film of cubic Pt(100) on Sr4Nb2O9(0001) [P63/m] by ML-r²SCAN+rVV10 with HSE06 band edges (remark: this method failed a lab check) → hole barrier 2.3 eV
film of cubic Al(110) on cubic LiF(100) by ML-r²SCAN+rVV10 with HSE06 band edges (remark: this method failed a lab check) → hole barrier 6.8 eV
film of hexagonal ScB2(10-11) on tetragonal Ba2SnO4(001) by ML-r²SCAN+rVV10 with HSE06 band edges (remark: this method failed a lab check) → hole barrier 4.0 eV
Fm-3m ScSe(100) on Pnma LaRhO3(110) by ML-r²SCAN+rVV10 with HSE06 band edges (remark: this method failed a lab check) → hole barrier 1.5 eV
film of cubic Sc3InN(100) on hexagonal WSe2(0001) by ML-r²SCAN+rVV10 with HSE06 band edges (remark: this method failed a lab check) → hole barrier 1.0 eV
film of orthorhombic TiSi(210) on trigonal Hf2N2S(01-11) by ML-r²SCAN+rVV10 with HSE06 band edges (remark: this method failed a lab check) → hole barrier 1.4 eV
film of orthorhombic Ga(001) on tetragonal MgF2(110) by ML-r²SCAN+rVV10 with HSE06 band edges (remark: this method failed a lab check) → hole barrier 7.1 eV
film of trigonal Ta2C(0001) on cubic MgO(100), lattice match 2 by ML-r²SCAN+rVV10 with HSE06 band edges (remark: this method failed a lab check) → hole barrier 4.0 eV
film of orthorhombic FeAl6(100) on cubic ZnS(110) by ML-r²SCAN+rVV10 with HSE06 band edges (remark: this method failed a lab check) → hole barrier 2.1 eV
film of tetragonal NbP(103) on tetragonal Ca4P2O(001) by ML-r²SCAN+rVV10 with HSE06 band edges (remark: this method failed a lab check) → hole barrier 1.1 eV
film of tetragonal TaMoN(001) on orthorhombic InS(010), lattice match 2 by ML-r²SCAN+rVV10 with HSE06 band edges (remark: this method failed a lab check) → hole barrier 1.2 eV
film of cubic HoTl(111) on monoclinic HfSe3(101) by ML-r²SCAN+rVV10 with HSE06 band edges (remark: this method failed a lab check; 4f levels left out) → hole barrier 0.6 eV
C2/m NbSb2(10-1) on Fm-3m CaF2(111) by ML-r²SCAN+rVV10 with HSE06 band edges (remark: this method failed a lab check) → hole barrier 5.3 eV
film of hexagonal YB2(11-20) on hexagonal WS2(0001) by ML-r²SCAN+rVV10 with HSE06 band edges (remark: this method failed a lab check) → hole barrier 1.1 eV
film of hexagonal MoP(10-10) on cubic Rb2Te(110) by ML-r²SCAN+rVV10 with HSE06 band edges (remark: this method failed a lab check) → hole barrier 1.6 eV
film of cubic ScNi2(111) on trigonal GaPO4(0001) by ML-r²SCAN+rVV10 with HSE06 band edges (remark: this method failed a lab check) → hole barrier 5.3 eV